{"compound": "orthorhombic Zr₃Sr₂BaF₁₈", "space_group": "No. 63", "method": "ML-r2SCAN + spin-orbit coupling", "hole-band spin splitting [meV]": 0.00}